These calculated values have been blurred a little, so none is exact

Q: What does approximate HSE06 hybrid DFT give for Ar diffusing interstitially in wurtzite beryllium monoxide (neutral)?
A: The migration energy (Em) for three-dimensional transport is 1.35 eV.

Task: estimate the approximate HSE06 hybrid DFT result for migration of the Al_Zn–v_Zn pair in zinc blende ZnS (-1 charge state).
Answer: migration energy (Em) for three-dimensional transport 1.18 eV

Task: estimate the approximate r2SCAN meta-GGA result for migration of the C_O–v_O pair in zircon-type hafnium(IV) silicate (neutral) (remark: In r2SCAN a form with the empty site further from the guest, or the host further rearranged, lies up to 0.8 eV below the lowest compact form).
Answer: migration energy (Em) parallel to [1 0 0] 1.69 eV

Task: estimate the approximate r2SCAN meta-GGA result for migration of the Zr_Ga–v_Ga pair in wurtzite gallium mononitride (-2 charge state).
Answer: migration energy (Em) for three-dimensional transport 2.99 eV

Task: estimate the approximate r2SCAN meta-GGA result for Pt migration by the interstitial mechanism in SrTiO3 (I4/mcm) (tetragonal, charge +2).
Answer: migration energy (Em) for three-dimensional transport 3.31 eV

Q: What does approximate HSE06 hybrid DFT give for Zn diffusing interstitially in monoclinic zirconium(IV) oxide (+2 charge state)?
A: The ΔEm for migration in the (1 0 0) plane is 2.08 eV.

Q: What does approximate r2SCAN meta-GGA give for Mg diffusing interstitially in bixbyite diindium trioxide (+2 charge state)?
A: The migration energy (Em) for three-dimensional transport is 1.23 eV.

Task: estimate the approximate r2SCAN meta-GGA result for C migration by the interstitial mechanism in Ag (Fm-3m) (fcc).
Answer: migration energy (Em) for three-dimensional transport 0.75 eV

Q: What does approximate r2SCAN meta-GGA give for migration of the Nb_Ta–v_Ta pair in rock salt tantalum(IV) carbide?
A: The migration energy (Em) for three-dimensional transport is 5.64 eV.

Q: What does approximate HSE06 hybrid DFT give for migration of the In_Y–v_Y pair in rhombohedral yttrium oxide fluoride (-3 charge state)?
A: The ΔEm for migration in the (0 0 1) plane is 3.56 eV.

Task: estimate the approximate HSE06 hybrid DFT result for Br diffusing interstitially in rock salt magnesium monoxide (+1 charge state) (remark: The lowest form's or the saddle's largest moves, in the smaller cell and then in HSE06, add up to over 0.8 Å, so HSE06's value is less sure).
Answer: migration energy (Em) for three-dimensional transport 2.5 eV

Q: What does approximate HSE06 hybrid DFT give for Fe diffusing interstitially in monoclinic hafnium(IV) oxide (neutral, unpaired electrons: 2)?
A: The ΔEm for migration in the (1 0 0) plane is 2.59 eV.